These calculated values have been blurred a little, so none is exact

N on C's site next to a vacancy of C in 4H-SiC [P63mc] was studied in approximate HSE, where its binding energy (positive if they attract) (between neutral defects) equals 1.65 eV.

Si on Ga's site next to a vacancy of N in wurtzite GaN [P63mc] was studied in approximate HSE, where its binding energy (positive if they attract) (between neutral defects) equals -0.23 eV.

Within approximate HSE, a defect pair of a La dopant on a Hf site and an Y dopant on a Hf site in ordered Hf0.5Zr0.5O2 [Pc] (ordered alloy) (remark: the host may rearrange around La_Hf–Y_Hf(+2); the host may rearrange around La_Hf(+1); the host may rearrange around Y_Hf(+1)) is found to have a binding energy (positive if they attract) (La_Hf(+1) + Y_Hf(+1) → La_Hf–Y_Hf(+2)) of 0.87 eV.

Within approximate HSE, a defect pair of an Al dopant on a Si site and an O dopant on a N site in β-trisilicon tetranitride is found to have a binding energy (positive if they attract) (Al_Si(-1) + O_N(+1) → Al_Si–O_N(0)) of 1.2 eV.

A defect pair of a Li dopant on a Ga site and a Ti dopant on a Ga site in β-gallium sesquioxide [C2/m] was studied in approximate HSE, where its binding energy (positive if they attract) (Li_Ga(-2) + Ti_Ga(+1) → Li_Ga–Ti_Ga(-1)) equals 1.49 eV.

Within approximate HSE, a defect pair of a Zr dopant on a Hf site and an O vacancy in HfO2 (hafnium(IV) oxide) [Pca2_1] is found to have a binding energy (positive if they attract) (between neutral defects) of -0.47 eV.

Within approximate HSE, a defect pair of a Ga dopant on an Al site and a Zr dopant on an Al site in α-aluminum(III) oxide is found to have a binding energy (positive if they attract) (Ga_Al(0) + Zr_Al(+1) → Ga_Al–Zr_Al(+1)) of 0.44 eV.

A defect pair of a Mg dopant on a Zn site and a N dopant on an O site in wurtzite zinc monoxide [P6_3mc] was studied in approximate HSE, where its binding energy (positive if they attract) (Fermi level at mid-gap) equals -0.11 eV.

Within approximate HSE, As on Si's site next to In on Si's site in diamond cubic Si [Fd-3m] is found to have a binding energy (positive if they attract) (As_Si(+1) + In_Si(-1) → As_Si–In_Si(0)) of 0.87 eV.

Within approximate HSE, a defect pair of a Hf dopant on a Zr site and a Nb dopant on a Zr site in baddeleyite (zirconium(IV) oxide) is found to have a binding energy (positive if they attract) (Hf_Zr(0) + Nb_Zr(+1) → Hf_Zr–Nb_Zr(+1)) of 0.16 eV.

Sn on Ga's site next to a vacancy of In in InGaZnO4 [P2/m] (an ordered alloy) was studied in approximate HSE (remark: Sn_Ga–v_In(+2) can rearrange into a lower defect; the host may rearrange around Sn_Ga–v_In(+2); a lower state of Sn_Ga–v_In(+2) may be missing; Sn_Ga–v_In can rearrange into a lower defect; the host may rearrange around v_In(0)), where its binding energy (positive if they attract) (Sn_Ga(+1) + v_In(0) + h⁺ → Sn_Ga–v_In(+2)) equals 0.37 eV.

A defect pair of a Be dopant on a B site and an O dopant on a N site in h-boron nitride [P6_3/mmc] was studied in approximate HSE, where its binding energy (positive if they attract) (Fermi level at the conduction band's bottom) equals 1.72 eV.

F on O's site next to Ga on Mg's site in MgO [Fm-3m] was studied in approximate HSE, where its binding energy (positive if they attract) (F_O(+1) + Ga_Mg(+1) → F_O–Ga_Mg(+2)) equals -0.38 eV.

A defect pair of a Hf dopant on an Al site and a Mg dopant on an Al site in wurtzite aluminium nitride was studied in approximate HSE, where its binding energy (positive if they attract) (Hf_Al(0) + Mg_Al(-1) → Hf_Al–Mg_Al(-1)) equals 0.22 eV.